The ML-estimated static dielectric constant of Ba₃LaNb₃S₁₂ is generally given as 85.
Lab notebook, p. 12: CrBi (P6₃/mmc), ML-estimated a-axis length = 4.060 Å
At room temperature the ML-estimated formation enthalpy of WLi₂ is approximately 0.10 eV/at..
Cs₃.₄K₀.₆PbBr₆ has an ML-estimated compression modulus of approximately 11 GPa.
For MgLi24Si3S19: ML-estimated hardness ≈ 1.95 GPa
Likewise, RhClO possesses an ML-estimated polycrystalline bulk modulus of 36.2 gigapascals.
Near room temperature, the ML-estimated atomic volume of Er₂Cu₂₁Co₆ is 12.6 Å³.
The room-temperature ML-estimated band-gap energy in MgIn₂O₀.₁S₃.₉ is 2.52 electron-volts.